These calculated values have been blurred a little, so none is exact

α-Al2O3, Cl incorporated on the O sublattice next to an O interstitial by approximate DFT-HSE06 (remark: Cl_O–O_i(+5) can rearrange into a lower defect; Cl_O–O_i(+5) has rearranged away from the named sites; Cl_O–O_i(+5) may not be converged; the host may rearrange around O_i(+2)) → binding energy Eb (positive means attraction) for (Cl_O-O_i)[+5] formed from Cl_O[+1] + O_i[+2] + 2 h⁺ 0.15 eV
HfZrO4 (Pc), Al incorporated on the Zr sublattice next to N incorporated on the O sublattice, ordered alloy structure by approximate DFT-HSE06 → binding energy Eb (positive means attraction) for (Al_Zr-N_O)[+3] formed from Al_Zr[-1] + N_O[+4] 2.51 eV
monoclinic ZrO2, Ta incorporated on the Zr sublattice next to an O vacancy defect by approximate DFT-HSE06 → binding energy Eb (positive means attraction) for (Ta_Zr-Vac_O)[+2] formed from Ta_Zr[+1] + Vac_O[+1] -0.1 eV
ZnSe, N incorporated on the Se sublattice next to N incorporated on the Se sublattice by approximate DFT-HSE06 → binding energy Eb (positive means attraction) for neutral pair from neutral constituents 0.05 eV
GaN, P incorporated on the N sublattice next to Sc incorporated on the Ga sublattice by approximate DFT-HSE06 (remark: P_N–Sc_Ga(+6) can rearrange into a lower defect; P_N–Sc_Ga(+6) may not be converged) → binding energy Eb (positive means attraction) for (P_N-Sc_Ga)[+6] formed from P_N[+1] + Sc_Ga[0] + 5 h⁺ 0.57 eV
monoclinic HfO2 (P2_1/c), Mg incorporated on the Hf sublattice next to an interstitial Li atom by approximate DFT-HSE06 (remark: the host may rearrange around Mg_Hf–Li_i(+1)) → binding energy Eb (positive means attraction) for (Mg_Hf-Li_i)[+1] formed from Mg_Hf[0] + Li_i[+1] 0.42 eV
β-SiC, B incorporated on the Si sublattice next to B incorporated on the Si sublattice by approximate DFT-HSE06 → binding energy Eb (positive means attraction) for neutral pair from neutral constituents 1.17 eV
anatase (TiO2), Al incorporated on the Ti sublattice next to Mg incorporated on the Ti sublattice by approximate DFT-HSE06 → binding energy Eb (positive means attraction) for (Al_Ti-Mg_Ti)[-3] formed from Al_Ti[-1] + Mg_Ti[-2] -0.11 eV
AlN, Ga incorporated on the Al sublattice next to an Al vacancy defect by approximate DFT-HSE06 (remark: Ga_Al–v_Al can rearrange into a lower defect; v_Al can rearrange into a lower defect) → binding energy Eb (positive means attraction) for (Ga_Al-Vac_Al)[0] formed from Ga_Al[0] + Vac_Al[0] -0.33 eV
molybdenite (MoS2) (P6_3/mmc), Re incorporated on the Mo sublattice next to an interstitial H atom by approximate DFT-HSE06 (remark: the donor level of Re_Mo is probably too deep) → binding energy Eb (positive means attraction) for (Re_Mo-H_i)[0] formed from Re_Mo[0] + H_i[0] 0.84 eV
InGaZnO4 (P2/m), Al on Zn's site next to F on O's site, an ordered alloy by approximate DFT-HSE06 → binding energy Eb (positive means attraction) for (Al_Zn-F_O)[+2] formed from Al_Zn[+1] + F_O[+1] -0.31 eV
bixbyite In2O3, N incorporated on the O sublattice next to Sn incorporated on the In sublattice by approximate DFT-HSE06 (remark: N_O–Sn_In(+5) has rearranged away from the named sites; the host may rearrange around N_O–Sn_In(+5); N_O–Sn_In(+5) may not be converged) → binding energy Eb (positive means attraction) for (N_O-Sn_In)[+5] formed from N_O[+4] + Sn_In[+1] -1.83 eV
β-Ga2O3, interstitial H atom next to an O interstitial by approximate DFT-HSE06 → binding energy Eb (positive means attraction) for (H_i-O_i)[+1] formed from H_i[+1] + O_i[0] 0.09 eV
GaAs, In incorporated on the Ga sublattice next to Sn incorporated on the Ga sublattice by approximate DFT-HSE06 → binding energy Eb (positive means attraction) for neutral pair from neutral constituents -0.28 eV
cubic Y2O3 (Ia-3), Hf incorporated on the Y sublattice next to an interstitial H atom by approximate DFT-HSE06 → binding energy Eb (positive means attraction) for (Hf_Y-H_i)[-1] formed from Hf_Y[0] + H_i[-1] 0.29 eV
h-BN (P6_3/mmc), Si incorporated on the B sublattice next to Si incorporated on the B sublattice by approximate DFT-HSE06 → binding energy Eb (positive means attraction) for (Si_B-Si_B)[+1] formed from Si_B[0] + Si_B[+1] 0.31 eV
α-quartz SiO2 (P3_221), S incorporated on the O sublattice next to S incorporated on the O sublattice by approximate DFT-HSE06 → binding energy Eb (positive means attraction) for (S_O-S_O)[+2] formed from S_O[+1] + S_O[+1] 0.64 eV
HfSiO4 (I4_1/amd), P incorporated on the Si sublattice next to Y incorporated on the Hf sublattice by approximate DFT-HSE06 → binding energy Eb (positive means attraction) for (P_Si-Y_Hf)[-2] formed from P_Si[-1] + Y_Hf[-1] -0.2 eV
Si, Al on a lattice site next to an interstitial Li atom by approximate DFT-HSE06 → binding energy Eb (positive means attraction) for neutral pair from neutral constituents 1.45 eV
wurtzite ZnO (P63mc), Mg on Zn's site next to S on O's site by approximate DFT-HSE06 (remark: the host may rearrange around S_O(+2)) → binding energy Eb (positive means attraction) for Fermi level at the valence band maximum -0.57 eV
CdTe, Ag incorporated on the Cd sublattice next to an interstitial H atom by approximate DFT-HSE06 → binding energy Eb (positive means attraction) for neutral pair from neutral constituents 2.1 eV
alpha-quartz GeO2, Hf incorporated on the Ge sublattice next to an O vacancy defect by approximate DFT-HSE06 → binding energy Eb (positive means attraction) for (Hf_Ge-Vac_O)[0] formed from Hf_Ge[0] + Vac_O[0] -0.55 eV
GaP, O incorporated on the P sublattice next to a Ga vacancy defect by approximate DFT-HSE06 (remark: v_Ga can rearrange into a lower defect) → binding energy Eb (positive means attraction) for (O_P-Vac_Ga)[-2] formed from O_P[+1] + Vac_Ga[-3] 2.61 eV
alpha-BeO, F incorporated on the O sublattice next to Li incorporated on the Be sublattice by approximate DFT-HSE06 → binding energy Eb (positive means attraction) for neutral pair from neutral constituents 8.32 eV
zinc-blende SiGe (F-43m), vacancy of Si next to a vacancy of Si, an ordered alloy by approximate DFT-HSE06 (remark: v_Si–v_Si(0) can rearrange into a lower defect; v_Si–v_Si can rearrange into a lower defect) → binding energy Eb (positive means attraction) for neutral pair from neutral constituents 1.39 eV
hexagonal La2O3, Y incorporated on the La sublattice next to an interstitial H atom by approximate DFT-HSE06 → binding energy Eb (positive means attraction) for (Y_La-H_i)[-1] formed from Y_La[0] + H_i[-1] 0.03 eV